Estimated by a model fitted to DFT

LaPt2 (100)/Ru2Si (010)
functional: ML-r2SCAN+rVV10
interfacial work of separation: 3.13 J/m2

Ni (111)/RuGa2 (001)
functional: ML-r2SCAN+rVV10
remark: this method failed a lab check: work of separation
interfacial work of separation: 3.96 J/m2

RuGa2 (010)/MgV2O6 (001)
functional: ML-r2SCAN+rVV10
interfacial work of separation: 0.73 J/m2

Pm-3m LiTl(100) on Pm-3m VRh3(110)
functional: ML-r2SCAN+rVV10
interfacial work of separation: 2.81 J/m2

Pm-3m RbAu(110) on P-4m2 InGaAs2(001) [zincblende (100)]
functional: ML-r2SCAN+rVV10
interfacial work of separation: 0.88 J/m2

TiN (100)/ScSb (100)
functional: ML-r2SCAN+rVV10
interfacial work of separation: 1.09 J/m2

Cu2ZnSnSe4 (100)/KMgF3 (100)
functional: ML-r2SCAN+rVV10
interfacial work of separation: 0.23 J/m2

Pb (100)/cubic LaAlO3 (100)
functional: ML-r2SCAN+rVV10
remark: this method failed a lab check: work of separation
interfacial work of separation: 0.79 J/m2